Ge(111)/CuS$_{2}$ interface
functional: ML-DFT (r2SCAN)
energy per unit interface area: -0.14 J/m²

VB2 on GaSb(110)
functional: ML-DFT (r2SCAN)
energy per unit interface area: 1.56 J/m²